Output of a DFT surrogate for materials that may not exist (not simulated directly)

Zr8Cr4CuN10 [R-3], (0001) surface by ML-DFT-r2SCAN => work function 4.11 eV
La3Th2B10Pt6C5 [P1, triclinic], (010) slab by ML-r2SCAN+rVV10 => work function 3.73 eV
La2Ga4Al3 [Cmce], (001) surface by ML-r2SCAN+rVV10 => work function 3.80 eV
ZrAgAuIn [F-43m, cubic], (111) slab by ML-DFT-r2SCAN => work function 4.58 eV